Calculated results with some random noise added

Within approximate HSE06, a pair made of a vacancy on the hafnium sublattice and a hydrogen interstitial in monoclinic HfO2 (remark: the host may rearrange around v_Hf–H_i(+1); the host may rearrange around v_Hf–H_i(0)) is found to have a transition level above valence band (+1/0) of 0.77 eV.
Within approximate HSE06, a pair made of an oxygen interstitial and an oxygen interstitial in 4H-CSi is found to have a binding energy (positive if they attract) (Fermi level at the conduction band's bottom) of 0.31 eV.
Within approximate HSE06, a pair made of cadmium incorporated on the indium sublattice and cadmium incorporated on the indium sublattice in zincblende InP (F-43m) (remark: the host may rearrange around Cd_In–Cd_In(0)) is found to have a binding energy (positive if they attract) (between neutral defects) of 0.45 eV.
Within approximate HSE06, strontium incorporated on the hafnium sublattice in HfO4Zr (Pc) (ordered alloy) (remark: the host may rearrange around Sr_Hf(+2); the host may rearrange around Sr_Hf(+1)) is found to have a transition level above valence band (+2/+1) of 0.02 eV.
Within approximate HSE06, a pair made of nitrogen incorporated on the oxygen sublattice and a vacancy on the oxygen sublattice in hafnon (HfO4Si) (remark: some electrons of v_O(-3) may be the host's own) is found to have a binding energy (positive if they attract) (Fermi level at the conduction band's bottom) of -1.6 eV.
A pair made of fluorine incorporated on the oxygen sublattice and magnesium incorporated on the scandium sublattice in cubic O3Sc2 was studied in approximate HSE06 (remark: a level of F_O–Mg_Sc(-2) may be missing), where its binding energy (positive if they attract) (F_O(-1) + Mg_Sc(-1) → F_O–Mg_Sc(-2)) equals -0.26 eV.
Within approximate HSE06, Si on As's site next to a vacancy of As in cubic BAs (F-43m) (remark: Si_As–v_As(0) can rearrange into a lower defect; Si_As–v_As(-1) can rearrange into a lower defect) is found to have a transition level above valence band (0/-1) of 1.14 eV.
A pair made of magnesium incorporated on the gallium sublattice and tin incorporated on the gallium sublattice in β-Ga2O3 (C2/m) was studied in approximate HSE06, where its binding energy (positive if they attract) (Fermi level at the conduction band's bottom) equals 0.58 eV.
A pair made of iron incorporated on the gallium sublattice and indium incorporated on the gallium sublattice in wurtzite GaN was studied in approximate HSE06, where its transition level below conduction band (0/-1) equals 0.62 eV.
Within approximate HSE06, a pair made of copper incorporated on the zinc sublattice and sulfur incorporated on the oxygen sublattice in wurtzite OZn (P63mc) (remark: Cu_Zn–S_O(+4) may not be converged; Cu_Zn–S_O can rearrange into a lower defect; the host may rearrange around S_O(+2)) is found to have a binding energy (positive if they attract) (Fermi level at the valence band's top) of 1.45 eV.
A pair made of hafnium incorporated on the zirconium sublattice and niobium incorporated on the zirconium sublattice in monoclinic O2Zr was studied in approximate HSE06, where its binding energy (positive if they attract) (Hf_Zr(0) + Nb_Zr(+1) → Hf_Zr–Nb_Zr(+1)) equals 0.07 eV.
P on Si's site next to interstitial O in β-Si3N4 (P63/m) was studied in approximate HSE06 (remark: the host may rearrange around O_i(-2)), where its binding energy (positive if they attract) (P_Si(+1) + O_i(-2) → P_Si–O_i(-1)) equals 2.16 eV.
A pair made of substitutional bismuth and substitutional gallium in diamond cubic Si (Fd-3m) was studied in approximate HSE06, where its binding energy (positive if they attract) (Bi_Si(+1) + Ga_Si(-1) → Bi_Si–Ga_Si(0)) equals 0.87 eV.
Within approximate HSE06, Hf on Al's site next to Zn on Al's site in α-Al2O3 (R-3c) is found to have a binding energy (positive if they attract) (Fermi level at the valence band's top) of -0.58 eV.
A pair made of a vacancy on the beryllium sublattice and a hydrogen interstitial in wurtzite BeO (P63mc) was studied in approximate HSE06, where its binding energy (positive if they attract) (v_Be(0) + H_i(+1) → v_Be–H_i(+1)) equals 1.94 eV.
Within approximate HSE06, a pair made of selenium incorporated on the sulfur sublattice and tantalum incorporated on the molybdenum sublattice in molybdenite (MoS2) (P63/mmc) is found to have a binding energy (positive if they attract) (between neutral defects) of 0.16 eV.
Within approximate HSE06, a pair made of hafnium incorporated on the aluminum sublattice and zirconium incorporated on the aluminum sublattice in wurtzite AlN is found to have a binding energy (positive if they attract) (Fermi level at mid-gap) of -0.33 eV.
Within approximate HSE06, calcium-vacancy-assisted migration of calcium-site sodium in CaF2 (Fm-3m) (fluorite-type, charge state -3) (remark: The guest and the vacancy have formal charges of one sign, so they may repel, and be kept together only by the definition) is found to have a migration barrier (in all three dimensions) of 1.65 eV.
The tin–vacancy pair in diamond (C) was studied in approximate HSE06, where its binding energy (positive if they attract) (between neutral defects) equals 9.97 eV.
A pair made of carbon incorporated on the silicon sublattice and phosphorus incorporated on the silicon sublattice in zincblende GeSi (ordered alloy) was studied in approximate HSE06 (remark: C_Si–P_Si(+1) can rearrange into a lower defect; C_Si(0) can rearrange into a lower defect; P_Si(+1) can rearrange into a lower defect), where its binding energy (positive if they attract) (Fermi level at the valence band's top) equals -0.16 eV.
Within approximate HSE06, oxygen-vacancy-assisted migration of oxygen-site sulfur in O3Y2 (Ia-3) (bixbyite, charge state +2) is found to have a migration barrier (in all three dimensions) of 3.23 eV.
Within approximate HSE06, Y on Sn's site next to a vacancy of O in α-SnO (P4/nmm) (remark: Y_Sn–v_O(+1) has rearranged away from the named sites) is found to have a binding energy (positive if they attract) (between neutral defects) of 0.59 eV.
Within approximate HSE06, Sb on Ge's site next to Sb on Ge's site in rutile GeO2 (P42/mnm) is found to have a binding energy (positive if they attract) (Fermi level at the valence band's top) of -0.74 eV.
Si on Ga's site next to interstitial O in InGaZnO4 (P2/m) (an ordered alloy) was studied in approximate HSE06, where its transition level below conduction band (+2/+1) equals 2.33 eV.